Machine-learning estimates, not calculations

Crystal & Functional & Remark & Work of separation [J/m²] \\
\hline
I4/mmm Hf3Te2(001) on P63/mmc Pt2B(10-10) & ML-estimated r2SCAN+rVV10 & - & 0.85 \\
Fm-3m NdS(100) on Pm-3m NbO(100) & ML-estimated r2SCAN+rVV10 & - & 2.4 \\
Pt₃Sn(111) on top of VC(001) & ML-estimated r2SCAN+rVV10 & this method has passed no lab check, and failed one on pairs that react & 2.11 \\
rhombohedral Pt₃Te₄(0001) on trigonal HfTe₂(0001) & ML-estimated r2SCAN+rVV10 & - & 0.42 \\
P-3m1 Ag2F(01-11) on I41/amd BaCu2O2(101) & ML-estimated r2SCAN+rVV10 & this method failed a lab check: work of separation & 0.93 \\
Ru(0001) on top of Li₃PO₄(010) & ML-estimated r2SCAN+rVV10 & this method failed a lab check: a work of adhesion's change between two substrates & 0.84 \\
Pm-3m ZrIr3(100) on Fm-3m ScSe(100) & ML-estimated r2SCAN+rVV10 & - & 3.25 \\
monoclinic Ir₄Si₅(100) on SiC(111)A [F4̄3m] & ML-estimated r2SCAN+rVV10 & this method failed a lab check: work of separation & 3.36 \\
I4/mcm Hf2Ge(112) on P63/mmc Mg(0001) & ML-estimated r2SCAN+rVV10 & - & 2.23 \\
monoclinic Ta₂Se₃(101̄) on rhombohedral NaErS₂(0001) & ML-estimated r2SCAN+rVV10 & this method failed a lab check: work of separation & 0.26 \\
cubic ScPt₃(110) on tetragonal Fe₂B(101) & ML-estimated r2SCAN+rVV10 & - & 4.11 \\
cubic Co₂FeAl(110) on rhombohedral BaTiO₃(112̄0) & ML-estimated r2SCAN+rVV10 & this method failed a lab check: work of separation & 1.37 \\